{"compound": "AuCu3 on Si(001), with segregated Te", "method": "ML-r²SCAN with HSE06 band edges", "remark": "this method failed a lab check", "electron Schottky barrier [eV]": 0.39}
{"compound": "YPd3 contact on SiGe(100)", "method": "ML-r²SCAN with HSE06 band edges", "remark": "this method failed a lab check", "electron Schottky barrier [eV]": 0.65}
{"compound": "Mo3Ge on AlP(001)", "method": "ML-r²SCAN with HSE06 band edges", "remark": "this method failed a lab check", "electron Schottky barrier [eV]": 0.66}
{"compound": "TaSi2 on 4H-SiC(000-1)", "method": "ML-r²SCAN with HSE06 band edges", "remark": "this method failed a lab check", "electron Schottky barrier [eV]": 1.40}
{"compound": "VB2 on Si(001), with segregated Sn", "method": "ML-r²SCAN with HSE06 band edges", "remark": "this method failed a lab check", "electron Schottky barrier [eV]": 0.48}
{"compound": "Ti2Cu3 contact on InAs(100)", "method": "ML-r²SCAN with HSE06 band edges", "remark": "this method failed a lab check", "electron Schottky barrier [eV]": -0.45}
{"compound": "CoGa3 on ZnO(0001)", "method": "ML-r²SCAN with HSE06 band edges", "remark": "this method failed a lab check", "electron Schottky barrier [eV]": 0.03}
{"compound": "ScRe2 contact on InP(100)", "method": "ML-r²SCAN with HSE06 band edges", "remark": "this method failed a lab check", "electron Schottky barrier [eV]": 0.20}